Learned estimates of DFT results for known or invented materials (not calculations):

## Rb₂Sb₂(SeO₃)₃F₂ in P2₁, vacancy-mediated Rb self-diffusion, ion charge: 1, path: the easiest
ML-r²SCAN on a learned potential's paths results
activation barrier for hopping: 0.68 eV

## Ti₉W₂O₂₄ in C2, vacancy-mediated Ti self-diffusion, ion charge: 2, path: the easiest
ML-r²SCAN+rVV10 on a learned potential's paths results
activation barrier for hopping: 1.91 eV

## magnesium selenide (MgSe) in F-43m, vacancy-mediated Mg self-diffusion, ion charge: 2, path: the easiest
ML-r²SCAN+rVV10 on a learned potential's paths results
activation barrier for hopping: 0.76 eV

## BiGa₂O₂(FeO₄) in Pnma, vacancy-mediated Ga self-diffusion, ion charge: 2, path: the easiest
ML-r²SCAN on a learned potential's paths results
activation barrier for hopping: 2.02 eV

## ZrMnCrCo₂O₁₁ in I222, vacancy-mediated Zr self-diffusion, ion charge: 3, path: the easiest
ML-HSE06 on a learned potential's paths results
activation barrier for hopping: 2.65 eV

## stannite copper magnesium tin selenide, vacancy-mediated Cu self-diffusion, ion charge: 1, path: the easiest
ML-HSE06 on a learned potential's paths results
activation barrier for hopping: 0.98 eV

## ZnGeSiO₅ in Pc, vacancy-mediated O self-diffusion, ion charge: -2, path: the easiest
ML-r²SCAN on a learned potential's paths results
activation barrier for hopping: 1.09 eV

## Ca₃Co₈Cu in R-3m, vacancy-mediated Co self-diffusion, path: the easiest
ML-r²SCAN on a learned potential's paths results
activation barrier for hopping: 0.89 eV